Rough figures, taken from calculations and perturbed at random.

The binding energy (positive if they attract) (between neutral defects) obtained with approximate HSE for the Ga_Al–Ga_Al center in theta-Al2O3 is about 0.1 eV.
For C on N's site next to C on N's site in beta-Si3N4 (P63/m), the binding energy (positive if they attract) (between neutral defects) at the approximate HSE level of theory is about 2.21 eV.
With exchange and correlation described by approximate HSE, the binding energy (positive if they attract) (between neutral defects) for the Be_Ga–V_Sb center in GaSb-I (remark: v_Sb can rearrange into a lower defect) is about 1.0 eV.
Estimated binding energy (positive if they attract) (between neutral defects) for the Be_Ga–S_As center in CuAu-I ordered InGaAs2 (P-4m2, an ordered alloy) (approximate HSE): 0.7 eV.
Turning to the P_C–V_C center in C (Fd-3m), the approximate HSE binding energy (positive if they attract) (between neutral defects) amounts to about 8.18 eV.
The binding energy (positive if they attract) (between neutral defects) for the O_N–Sc_Ga center in wurtzite GaN, according to approximate HSE, is about 0.61 eV.
Density functional theory with approximate HSE puts the binding energy (positive if they attract) (between neutral defects) for C on As's site next to Si on As's site in cubic BAs (F-43m) at 0.06 eV.
For the N_O–Y_La center in A-type La2O3, approximate HSE gives the binding energy (positive if they attract) (between neutral defects) as 0.52 eV.
Our approximate HSE estimate of the binding energy (positive if they attract) (between neutral defects) for the Ga_Zn–V_O center in wurtzite ZnO (P6_3mc) is -0.85 eV.
For the O_N–H_i center in wurtzite GaN (P6_3mc), the binding energy (positive if they attract) (between neutral defects) expected from approximate HSE is 1.8 eV.
In the approximate HSE description of the Y_Zr–Y_Zr center in ZrSiO4 (I4_1/amd), the binding energy (positive if they attract) (between neutral defects) is about 1.05 eV.
In the case of Sr on Hf's site next to Y on Hf's site in HfZrO4 (Pc, an ordered alloy), the binding energy (positive if they attract) (between neutral defects) from approximate HSE is about 0.16 eV.
